Machine-learning estimates, not calculations

When Se on O's site next to interstitial Na in alpha-quartz GeO2 (space group P3121) is calculated with ML-hybrid DFT (HSE06), the binding energy of the complex (positive means attraction) for (Se_O-Na_i)^+3 from Se_O^+2 + Na_i^+1 is -1.01 eV. We ran surrogate hybrid DFT (HSE06) on a molybdenum atom occupying a tungsten lattice site neighboring a scandium atom occupying a tungsten lattice site in 2H-tungsten disulfide (space group P6_3/mmc) and found that its binding energy of the complex (positive means attraction) for EF at the CBM is -0.13 eV. We ran ML-estimated hybrid DFT (HSE06) on Ga on Si's site next to I on O's site in α-quartz SiO2 (space group P3221) and found that its binding energy of the complex (positive means attraction) for (Ga_Si-I_O)^+1 from Ga_Si^0 + I_O^+1 is 2.56 eV. We ran surrogate hybrid DFT (HSE06) on a lanthanum atom occupying a hafnium lattice site neighboring the silicon vacancy in hafnium silicate (HfSiO4) (space group I4_1/amd) and found that its binding energy of the complex (positive means attraction) for (La_Hf-V_Si)^-5 from La_Hf^-1 + V_Si^-4 is -0.91 eV.